# Values estimated by a neural network for materials that may not exist

CaGa4O7 [No. 31], Ga-on-Ca antisite (GaCa)
functional: ML-HSE06
remark: further charges may be stable
transition level above valence band (0/-1): 3.7 eV

ZnBe2Te3 [No. 17], Te-on-Zn antisite (TeZn)
functional: ML-r²SCAN with HSE06 band edges
remark: further charges may be stable
transition level above valence band (0/-1): 1.6 eV